crystal & theory & remark & W$_{sep}$ [J m-2] \\
\hline
bilayer ThLaTe$_6$ & ML-r2SCAN+rVV10 & this method failed a lab check & 0.364 \\